Output of a DFT surrogate for possibly hypothetical materials

MnSc6Si4 (space group P-42m, No. 111) was studied in ML-DFT-r2SCAN (remark: probably metallic, and in good metals electrons carry most of the heat), where its minimum lattice thermal conductivity equals 1.18 W/(m K). Within ML-r2SCAN+rVV10, Sb4Sc2Zn (space group P-4m2, No. 115) (remark: probably metallic, and in good metals electrons carry most of the heat) is found to have a minimum lattice thermal conductivity of 0.586 W/(m K). Within ML-DFT-r2SCAN, GaHf3N4TaY (space group P-6m2, No. 187) (remark: probably metallic, and in good metals electrons carry most of the heat) is found to have a minimum lattice thermal conductivity of 1.24 W/(m K). Within ML-DFT-r2SCAN, Al3Ir4Sc (space group P4/mmm, No. 123) (remark: probably metallic, and in good metals electrons carry most of the heat) is found to have a minimum lattice thermal conductivity of 1.06 W/(m K). LuIn3Ga2N6 (space group Pmc21) was studied in ML-DFT-r2SCAN, where its minimum lattice thermal conductivity equals 1.13 W/(m K). Within ML-DFT-r2SCAN, Cu8Ag4SbAs3S16 (space group Cc) is found to have a minimum lattice thermal conductivity of 0.692 W/(m K). Co15Ir12Pd4Si5Ti4 (space group P4/mmm, No. 123) was studied in ML-DFT-r2SCAN (remark: probably metallic, and in good metals electrons carry most of the heat), where its minimum lattice thermal conductivity equals 1.15 W/(m K). AmB2CuF14Pd (space group R-3, No. 148) was studied in ML-DFT-r2SCAN, where its minimum lattice thermal conductivity equals 0.759 W/(m K). Within ML-DFT-r2SCAN, AlSc6Sn2 (space group P-62m, No. 189) (remark: probably metallic, and in good metals electrons carry most of the heat) is found to have a minimum lattice thermal conductivity of 0.798 W/(m K). Within ML-DFT-r2SCAN, Ca2Co6La (space group P6/mmm, No. 191) (remark: probably metallic, and in good metals electrons carry most of the heat) is found to have a minimum lattice thermal conductivity of 0.787 W/(m K). AgPd5Sc3 (space group P63/mcm, No. 193) was studied in ML-DFT-r2SCAN (remark: probably metallic, and in good metals electrons carry most of the heat), where its minimum lattice thermal conductivity equals 0.690 W/(m K). Ca3Si (space group Cmcm, No. 63) was studied in ML-r2SCAN+rVV10 (remark: probably metallic, and in good metals electrons carry most of the heat), where its minimum lattice thermal conductivity equals 0.635 W/(m K). Au3La4Ni (space group Pmm2, No. 25) was studied in ML-DFT-r2SCAN (remark: probably metallic, and in good metals electrons carry most of the heat), where its minimum lattice thermal conductivity equals 0.341 W/(m K). Within ML-DFT-r2SCAN, YB6 (yttrium hexaboride) (space group Pm-3m, No. 221) (remark: probably metallic, and in good metals electrons carry most of the heat) is found to have a minimum lattice thermal conductivity of 2.22 W/(m K). Within ML-DFT-r2SCAN, Pt8Ag2As (space group P4/mmm) (remark: probably metallic, and in good metals electrons carry most of the heat) is found to have a minimum lattice thermal conductivity of 0.665 W/(m K). Ni2Pt6RhY3 (space group R-3m, No. 166) was studied in ML-DFT-r2SCAN (remark: probably metallic, and in good metals electrons carry most of the heat), where its minimum lattice thermal conductivity equals 0.778 W/(m K).